Properties predicted by machine learning for possibly hypothetical materials (not calculations):

[ML-HSE] orthorhombic Cs2 Nd1 Tb1 Te4 (Pmma, no. 51) (remark: 4f levels left out): predicted E_g = 1.9 eV
[ML-r²SCAN] A15 tungsten, dilute solid solution of tin: E_sol relative to the pure solute element = 1.6 eV
[ML-HSE] La3InO6 (Cmc21), Mg on In's site (remark: further charges may be stable): (-/0) defect level above the top of the valence band = 0.9 eV
[ML-PBEsol+U] monoclinic Fe1 Li2 Mo1 O4 (C2/c, no. 15): static k value = 23
[ML-r2SCAN+rVV10] amorphous Te0.46Ge0.31Se0.23 (remark: a learned potential made the glass): Young's modulus E = 20 GPa
[ML-r2SCAN+rVV10] Co2Ni2Ag9As3Se11 (P-1): modulus of rigidity = 18 GPa
[ML-HSE] tetragonal aluminum orthoborate (AlBO3) (I-4m2, no. 119): predicted E_g = 7.4 eV
[ML-rev-vdW-DF2] rhombohedral C1 Lu1 O3 (R3m, no. 160): formation energy = -2.4 eV per atom
[ML-HSEsol] Ag2Ge3In2S2Cl6 (P-1) (remark: without LO-TO splitting): highest phonon wavenumber at q = 0 (without LO–TO splitting) = 357 cm-1
[ML-r2SCAN+rVV10 with HSE06 band edges] orthorhombic Be1 Cd2 Se3 (Imm2, no. 44), Cd(i), growth conditions most conducive to defect formation (remark: further charges may be stable): midgap formation energy = 1.7 eV
[ML-HSE06 with spin–orbit coupling] In0.25Al0.5625Ga0.1875As/In0.0625Al0.3125Ga0.625P on Si0.25Ge0.75(001) (remark: this method failed a lab check): barrier height for electrons going from In0.25Al0.5625Ga0.1875As to In0.0625Al0.3125Ga0.625P = -0.3 eV
[ML-r2SCAN+rVV10] bismuth-II, dilute solid solution of platinum: E_sol relative to the pure solute element = 0.3 eV
[an ML model of a dielectric-dependent hybrid with spin–orbit coupling] interface of CaSnO3 with BiY0.5In0.5O3, (001) orientation, at the in-plane lattice constant of KTaO3 (remark: this method failed a lab check): barrier height for electrons going from CaSnO3 to BiIn0.5Y0.5O3 = 0.7 eV
[ML-r2SCAN+rVV10] Fm-3m BaF2(111) on P-3m1 La2O3(0001), fit 2 (remark: this method failed a lab check): ideal work of separation = 0.9 J/m^2
[ML-r2SCAN+U+rVV10] trigonal Cl9 Fe1 Ti1 Tl1 V1 (P3221, no. 154): effective hole mass = 11 m_e
[ML-r²SCAN] amorphous silicon magnesium titanium oxynitride (Si0.9Mg0.05Ti0.05O1.121N0.552) (remark: a learned potential made the glass): formation energy per atom (ΔE_f) = -2.2 eV per atom
[ML-r²SCAN] SnReO4 (I41md): B_0 = 234 GPa
[ML-r2SCAN+rVV10] bilayer of TaI2 (remark: this method failed a lab check): W_sep = 0.26 J/m^2
[ML-r²SCAN] V3AuC2 (P2/m), (100) surface: surface formation energy = 1.7 J/m^2
[ML-r2SCAN with HSE06 band edges] monoclinic magnesium molybdate (MgMoO4) (P2/c, no. 13), Pm(Mg), growth conditions most conducive to defect formation (remark: further charges may be stable): midgap formation energy = -0.1 eV
[ML-r2SCAN and r2SCAN+rVV10] monoclinic Cd4 S1 Te3 (Cm, no. 8): ε_inf = 7.1
[ML-r²SCAN] tetragonal O1 Pd3 S4 (P42/m, no. 84), (121) facet, from the bulk band edges: ionization energy = 5.9 eV
[ML-HSE06 with spin–orbit coupling] interface of In0.25Al0.625Ga0.125N with In0.1875Al0.375Ga0.4375N, (0001) orientation, at the in-plane lattice constant of GaN (remark: this method failed a lab check): barrier height for holes going from In0.25Al0.625Ga0.125N to In0.1875Al0.375Ga0.4375N = -0.1 eV
[an ML model of a dielectric-dependent hybrid with spin–orbit coupling] interface of β-In0.5Al0.5GaO3 with β-Al0.25In0.5Ga1.25O3, (010) orientation, at the in-plane lattice constant of β-Al0.75Ga1.25O3 (remark: this method failed a lab check): barrier height for holes going from β-Al0.5In0.5GaO3 to β-Al0.25In0.5Ga1.25O3 = 0.1 eV